ML-r2SCAN+rVV10 gives the (10-1) surface of Sc2NiSi (P21/m) a surface energy per unit area of 1.45 J/m².

ML-r2SCAN meta-GGA predicts that a (11-1)-oriented BaBeSiO4 surface (P21/c) has a surface energy per unit area of 0.84 J/m².

ML-r2SCAN meta-GGA predicts that a (10-14)-oriented Mg13Ir3 surface (R-3c) has a surface energy per unit area of 1.03 J/m².

ML-r2SCAN meta-GGA gives a (10-2)-oriented LaPd3Ni surface (P21/m) a surface energy per unit area of 1.35 J/m².

ML-r2SCAN meta-GGA gives a (110)-oriented ordered Ga0.75Al0.25P surface (Pmn21) a surface energy per unit area of 0.84 J/m².

ML-r2SCAN+rVV10 predicts that a (-112)-oriented ordered Cs0.5Rb0.5CuAgBr3 surface (P1) has a surface energy per unit area of 0.22 J/m².

ML-r2SCAN meta-GGA predicts that a (11-20)-oriented ordered SnSe0.0625S1.9375 surface (R3m) has a surface energy per unit area of 0.46 J/m².

ML-r2SCAN meta-GGA gives a (100)-oriented La4Si4O13 surface (P21) a surface energy per unit area of 0.87 J/m².

ML-r2SCAN meta-GGA predicts that a (12-31)-oriented K2Si4O9 surface (P63/m) has a surface energy per unit area of 1.21 J/m².

ML-r2SCAN meta-GGA predicts that a (103)-oriented Zr2VZn3 surface (P4/mmm) has a surface energy per unit area of 1.80 J/m².

ML-r2SCAN meta-GGA gives the (001) surface of Ti2Pt7Au (C2/m) a surface energy per unit area of 1.26 J/m².

ML-r2SCAN meta-GGA predicts that a (100)-oriented In2BiTe surface (Cmcm) has a surface energy per unit area of 0.30 J/m².

ML-r2SCAN meta-GGA predicts that a (110)-oriented Ti2V4GaO13 surface (Pm) has a surface energy per unit area of 0.80 J/m².

ML-r2SCAN+rVV10 gives a (01-18)-oriented Sm3Sc2InSb6 surface (R-3m) a surface energy per unit area of 0.75 J/m².

ML-r2SCAN+rVV10 gives the (100) surface of YAsSe (Pnma) a surface energy per unit area of 0.83 J/m².

ML-r2SCAN+rVV10 predicts that a (100)-oriented ordered Sn0.25Si0.75C surface (I-42m) has a surface energy per unit area of 2.90 J/m².